Approximate values from a learned model for possibly hypothetical materials (not calculations):

- Ge4CoNi (P4/mmm): ML-DFT-r2SCAN absorptive part of the interband relative permittivity at 1.5 eV 23.8
- intermetallic MnRh2Pt9 (P4/mmm): ML-DFT-r2SCAN energy of cohesion 5.64 eV atom⁻¹